Calculated results with some random noise added

| Formula | Symmetry | System | Method | Binding energy associated with C_O(0) + H_i(+1) → C_O–H_i(+1) [eV] |
|---|---|---|---|---|
| monoclinic HfO2 | P21/c | C_O-H_i pair | approximate HSE06 | 2.08 |